Within ML-r2SCAN, RhRbF4 (#14) (remark: without LO-TO splitting) is found to have a top zone-centre optical mode of 583 cm-1.
Within ML-r2SCAN+rVV10, Cd2OS (#156) (remark: without LO-TO splitting) is found to have a top zone-centre optical mode of 428 cm-1.
Within ML-r2SCAN, Ir4Mg2GdO11 (#12) (remark: without LO-TO splitting) is found to have a top zone-centre optical mode of 685 cm-1.
Within ML-r2SCAN, ScAgAsF6 (#163) (remark: without LO-TO splitting) is found to have a top zone-centre optical mode of 525 cm-1.
Within ML-r2SCAN, AsRuTe4 (#10) (remark: without LO-TO splitting) is found to have a top zone-centre optical mode of 220 cm-1.
K2B2O4·H2O (#15) was studied in ML-r2SCAN (remark: without LO-TO splitting), where its top zone-centre optical mode equals 3285 cm-1.
Within ML-r2SCAN+U, Nb3MnLi3O7 (#156) (remark: without LO-TO splitting) is found to have a top zone-centre optical mode of 694 cm-1.
Zn2MnSe3 (Cc) was studied in ML-r2SCAN+rVV10 (remark: without LO-TO splitting), where its top zone-centre optical mode equals 234 cm-1.
Within ML-r2SCAN+U, Al7O10 (#155) (remark: without LO-TO splitting) is found to have a top zone-centre optical mode of 935 cm-1.
HgYb (#221) was studied in ML-r2SCAN (remark: without LO-TO splitting), where its top zone-centre optical mode equals 105 cm-1.
Within ML-r2SCAN, Rh6Ga2NdRb5O16 (#35) (remark: without LO-TO splitting) is found to have a top zone-centre optical mode of 683 cm-1.
Within ML-r2SCAN+rVV10, Ba2TeSe5 (#8) (remark: without LO-TO splitting) is found to have a top zone-centre optical mode of 227 cm-1.
Within ML-r2SCAN, AgSr (#221) (remark: without LO-TO splitting) is found to have a top zone-centre optical mode of 105 cm-1.
Ni3K2Se4 (#20) was studied in ML-r2SCAN+rVV10 (remark: without LO-TO splitting), where its top zone-centre optical mode equals 292 cm-1.
Within ML-r2SCAN, CaMgS2 (#156) (remark: without LO-TO splitting) is found to have a top zone-centre optical mode of 349 cm-1.
C5H12MgN2O9 (P-1) was studied in ML-r2SCAN+rVV10 (remark: without LO-TO splitting), where its top zone-centre optical mode equals 3627 cm-1.